Surrogate-model predictions

Q: What does ML-r2SCAN+rVV10 give for Fm-3m ZrN(100)/I4/mmm VNi₃(101)?
A: The work of separation is 3.41 J/m².

Task: estimate the ML-r2SCAN+rVV10 result for P31c Si3N4(10-10) on P63/mmc LiO(11-20).
Answer: work of separation 3.28 J/m²

Task: estimate the ML-r2SCAN+rVV10 result for P-3m1 Co₂AlSi₂(0001)/I-42d CuPN₂(100) (remark: this method failed a lab check: work of separation).
Answer: work of separation 2.39 J/m²

Task: estimate the ML-r2SCAN+rVV10 result for P4/mmm MnPd(110)/Fm-3m HgF₂(110) (remark: this method failed a lab check: work of separation).
Answer: work of separation 2.55 J/m²

Q: What does ML-r2SCAN+rVV10 give for P6₃/mmc Mg(10-11)/P3m1 CuScS₂(11-20) (remark: this method failed a lab check: work of separation)?
A: The work of separation is 1.06 J/m².

Q: What does ML-r2SCAN+rVV10 give for P-3m1 Mg₃Sb₂(10-11)/P4₂/mnm GeO₂(101)?
A: The work of separation is 1.3 J/m².

Task: estimate the ML-r2SCAN+rVV10 result for Fm-3m Au(111) on P6/mmm TiB2(10-12).
Answer: work of separation 3.19 J/m²

Task: estimate the ML-r2SCAN+rVV10 result for P6₃/mmc TaS₂(0001)/R-3m MgCN₂(11-20) (remark: this method failed a lab check: work of separation).
Answer: work of separation 0.37 J/m²

Q: What does ML-r2SCAN+rVV10 give for P-42₁m BaTe₃(001)/Fm-3m LaN(100)?
A: The work of separation is 0.72 J/m².

Task: estimate the ML-r2SCAN+rVV10 result for Imm2 Cu₂GeTe₃(010)/R-3m RbSmO₂(0001) (remark: this method failed a lab check: work of separation).
Answer: work of separation 0.39 J/m²

Task: estimate the ML-r2SCAN+rVV10 result for Fd-3m YPt2(100) on Pm-3m CuAu3(110).
Answer: work of separation 3.32 J/m²

Q: What does ML-r2SCAN+rVV10 give for P-3m1 AgScSe2(0001) on F-43m GaAs(111)B?
A: The work of separation is 1.29 J/m².

Q: What does ML-r2SCAN+rVV10 give for Pm-3m TiTc(100) on P-3m1 Ag2F(01-11)?
A: The work of separation is 3.09 J/m².

Task: estimate the ML-r2SCAN+rVV10 result for P6₃/mmc Ta₂AlC(0001)/P4₂/mnm Ti₂N(110).
Answer: work of separation 4.25 J/m²

Q: What does ML-r2SCAN+rVV10 give for P63/mmc CaIn2P2(0001) on Fm-3m K2S(111)?
A: The work of separation is 0.34 J/m².

Q: What does ML-r2SCAN+rVV10 give for P6/mmm ThIr₅(0001)/P-3m1 CaMg₂Sb₂(0001) (remark: this method failed a lab check: work of separation)?
A: The work of separation is 3.14 J/m².

Task: estimate the ML-r2SCAN+rVV10 result for Fm-3m Au(100)/R-3m PdCoO₂(0001).
Answer: work of separation 3.56 J/m²

Q: What does ML-r2SCAN+rVV10 give for Fd-3m YRh₂(100)/Pna2₁ CdP₂(100) (remark: this method failed a lab check: work of separation)?
A: The work of separation is 2.5 J/m².

Task: estimate the ML-r2SCAN+rVV10 result for P6₃mc PbI₂(0001)/P4/nmm LaOF(101).
Answer: work of separation 0.23 J/m²

Task: estimate the ML-r2SCAN+rVV10 result for Pm-3m VIr₃(100)/I4/mcm Cr₅B₃(101).
Answer: work of separation 6.35 J/m²

Q: What does ML-r2SCAN+rVV10 give for the Hf(0001)–CaMoO₄(112) (scheelite structure) interface (remark: this method failed a lab check: a work of adhesion's change between two substrates)?
A: The work of separation is 2.97 J/m².

Task: estimate the ML-r2SCAN+rVV10 result for F-43m GaP(100)/Pm-3m K₃AuO(110).
Answer: work of separation 0.99 J/m²

Task: estimate the ML-r2SCAN+rVV10 result for P-3m1 Ag2F(01-11) on Fdd2 Y3Ge5(001).
Answer: work of separation 1.71 J/m²

Task: estimate the ML-r2SCAN+rVV10 result for P63/mmc Os(10-11) on P6/mmm HfB2(11-20).
Answer: work of separation 4.96 J/m²